Estimates, from a fitted model

For each compound: ML-estimated lattice constant c [Å]; ML-estimated bulk modulus [GPa]; ML-estimated room-temperature thermal conductivity [W/(cm K)]; ML-estimated Debye temperature θ_D [K]; ML-estimated formation enthalpy per atom [eV/atom]
Pr2Si3P4O3 (P-42_1m, #113) = 7.14 74 0.0364 387 -1.81
P4/mmm BaCu5.47Ag0.53P2 = 9.33 81 0.180 277 -0.34